Predictions of a model fitted to DFT for materials that may not exist (not first-principles results).

Calculations on a V(O)^0 center in Li2SiTeO6 (R3) (O-rich growth conditions) with ML-HSE yield an energy of formation of 2.8 eV.

Calculations on a V(Ce)^0 center in CeNiP (P63/mmc) (Ce-rich growth conditions) with ML-r²SCAN yield an energy of formation of 3.9 eV.

With ML-r²SCAN, we obtain for a neutral Ti vacancy in Ti3Mn3N (Fd-3m) (Ti-rich) an energy of formation of 3.5 eV.

With ML-r²SCAN, we obtain for a V(Sr)^0 center in Sr (P63/mmc) (Sr-rich growth conditions) an energy of formation of 1.1 eV.